crystal & space group & system & method & remark & result \\
\hline
InAs/AlAs$_{0.25}$Sb$_{0.75}$ heterostructure, strained to In$_{0.25}$Al$_{0.75}$Sb (001) & - & - & ML-HSE06 with spin–orbit coupling & this method failed a lab check & CBM of AlAs$_{0.25}$Sb$_{0.75}$ relative to InAs 1.20 eV \\
NbVCu$_2$P$_2$S$_8$ & No. 71 & - & ML-r2SCAN+rVV10 & - & bulk modulus B 70 GPa \\
melt-quenched amorphous Si-Y-La-O-N (cation ratio Si:Y:La = 67:24:9, N/(N+O) = 0.2) & - & - & ML-r2SCAN+rVV10 & a learned potential made the glass & Young's modulus E 100 GPa \\
tetragonal W$_5$Si$_3$(101) on a cubic GaAs(111)B substrate & - & - & ML-r2SCAN+rVV10 & this method failed a lab check & work of separation 2.71 J m⁻² \\
IrOsSbTeS$_2$ & No. 215 & - & ML-r2SCAN+rVV10 & - & r2SCAN-BTE orientationally averaged lattice thermal conductivity at 300 K in the isotopically pure limit 18.3 W m-1 K-1 \\
cubic InAs(110)/orthorhombic Mg$_2$PN$_3$(100) heterostructure & - & - & ML-r2SCAN+rVV10 with HSE06 band edges & - & VBM of InAs relative to Mg$_2$PN$_3$ 0.70 eV \\
melt-quenched amorphous Ge–Si–Te–S (15 at.% Ge, 40 at.% Si, 20 at.% Te and 25 at.% S) & - & - & ML-r2SCAN+D3 & a learned potential made the glass & estimated E$_g$ excluding tail states 1.50 eV \\
Mg$_8$Ti$_3$NbSn$_4$ & No. 3 & - & ML-r2SCAN & - & formation energy -0.17 eV atom⁻¹ \\
GeSeCl$_2$ & No. 52 & - & ML-r2SCAN+rVV10 & - & effective mass of holes 2.80 m_e \\
CsTi$_2$WS$_6$ (0001) & No. 193 & - & ML-r2SCAN & - & surface energy σ 0.22 J m⁻² \\
Al$_8$Zn$_4$Si$_2$Sb$_3$Te$_9$P & No. 15 & Ge-for-Al substitution (Ge$_\text{Al}$) & ML-r2SCAN+rVV10 with HSE06 band edges & further charges may be stable & (+/0) charge transition level above the VBM 1.13 eV \\
Zn4CrSi4 & P2/c & - & ML-r2SCAN & - & bulk modulus B 92 GPa \\